Estimated by a model fitted to DFT

orthorhombic LaYO3(100) with a γ-Mg2GeO4(110) overlayer by ML-r²SCAN+rVV10 → work of separation 2.66 J/m^2
I41md TaP(001) on Pm-3m HoRh(100) by ML-r²SCAN+rVV10 → work of separation 5.28 J/m^2
C49 HfGe2(021) with an orthorhombic NbB(010) overlayer by ML-r²SCAN+rVV10 → work of separation 3.69 J/m^2
tetragonal MgF2(101) with a rhombohedral KLaTe2(10-11) overlayer by ML-r²SCAN+rVV10 → work of separation 0.38 J/m^2